# Estimates from a network trained on simulations (not calculations)

ML-r2SCAN shifted to the HSE06 gap run on Th6SbCl14 (Cmce, orthorhombic) finished: estimated absorption onset relative to the band gap = 0.14 eV
ML-r2SCAN+rVV10 shifted to the HSE06 gap run on Br3Cl (Cmc2_1, orthorhombic) finished: estimated absorption onset relative to the band gap = 0.18 eV
ML-r2SCAN+rVV10 shifted to the HSE06 gap run on C17Li17N3O4 (P1) finished: estimated absorption onset relative to the band gap = 0.21 eV
ML-r2SCAN+rVV10 shifted to the HSE06 gap run on PH24C18S2N12 (P321, trigonal) finished: estimated absorption onset relative to the band gap = 0.10 eV
ML-r2SCAN+rVV10 shifted to the HSE06 gap run on C7H5Cl2O2U (P2_1/m, monoclinic) finished: estimated absorption onset relative to the band gap = 0.07 eV
ML-r2SCAN shifted to the HSE06 gap + spin-orbit coupling run on BiLiK2Cl6 (Fm-3m, cubic) finished: estimated absorption onset relative to the band gap = 0.24 eV
ML-r2SCAN+U+rVV10 shifted to the HSE06 gap run on HfCoCl6 (C2/c, monoclinic) finished: estimated absorption onset relative to the band gap = 0.13 eV
ML-r2SCAN+rVV10 shifted to the HSE06 gap run on BeC10N2H10Cl4 (C2/m, monoclinic) finished: estimated absorption onset relative to the band gap = 0.11 eV
ML-r2SCAN+U+rVV10 shifted to the HSE06 gap run on Ni2Br3Sn (C2/m) finished: estimated absorption onset relative to the band gap = 0.24 eV
ML-r2SCAN+rVV10 shifted to the HSE06 gap run on P3O10Sb (P-4m2, tetragonal) finished: estimated absorption onset relative to the band gap = 0.56 eV
ML-r2SCAN shifted to the HSE06 gap run on PbNa2F6 (P-31m, trigonal) finished: estimated absorption onset relative to the band gap = 0.14 eV
ML-r2SCAN+rVV10 shifted to the HSE06 gap run on RbScP2S7 (C2) finished: estimated absorption onset relative to the band gap = 0.17 eV
ML-r2SCAN shifted to the HSE06 gap run on PbRb2O2 (I4/mmm, tetragonal) finished: estimated absorption onset relative to the band gap = 0.10 eV
ML-r2SCAN shifted to the HSE06 gap run on PtCs2F6 (P-3m1, trigonal) finished: estimated absorption onset relative to the band gap = 0.27 eV
ML-r2SCAN shifted to the HSE06 gap run on UCuAgS3 (Cmcm, orthorhombic) finished: estimated absorption onset relative to the band gap = 0.23 eV
ML-r2SCAN shifted to the HSE06 gap run on K2SbF5 (Cmcm) finished: estimated absorption onset relative to the band gap = 0.14 eV